The numbers that follow are not calculations or measurements: all are machine-learned estimates of what the specified method would give. Some random noise has been added.

In this work, the relaxed film-substrate work of separation for a film of Al (001) on Ti-terminated TiB₂ (0001) (aluminium diboride structure) with oxygen at a dose of 2.1e14 cm^-2 at the interface (remark: not checked against measurements) at the ML-estimated r2SCAN meta-GGA level is 3.0 J/m2.
When the 1NN complex of the antimony-on-S substitution with a single oxygen adatom in 1L-WS₂ is treated with ML-estimated HSE06 hybrid DFT, the pair stabilization energy (energy saved by combining two neutral defects into a neutral complex) is 0.39 eV.
For a system consisting of the Ir (111)-on-La₂O₃ (0001) (A-type sesquioxide structure) interface carrying 0.44 ML of carbon (remark: this method failed a lab check: a work of adhesion's change between two substrates), the ML-estimated r²SCAN+rVV10 work of separation (relaxed separated slabs minus the joined interface, per unit area, with the impurity on its preferred side) is 1.6 J/m2.
With ML-estimated HSE06 hybrid DFT, the binding energy of the complex (positive = bound) for neutral defects for the Ga(Si)–Cl(C) complex in 3C-SiC (F-43m, No. 216) is 3.5 eV.
